Surrogate-model predictions

* monoclinic HfO2, F on O's site next to Na on Hf's site: estimated HSE06 binding energy of the pair in charge state -2 1.41 eV